Machine-learning estimates, not calculations

* polar orthorhombic HfO2, Sn on Hf's site next to interstitial Fe: ML-predicted HSE06 binding energy (positive if they attract) (Sn_Hf(-2) + Fe_i(-2) → Sn_Hf–Fe_i(-4)) 0.26 eV
* zinc-blende SiC, Te-on-Si substitution and a single Cl atom replacing C on neighbouring sites: ML-estimated HSE06 complex binding energy for total charge +2 0.4 eV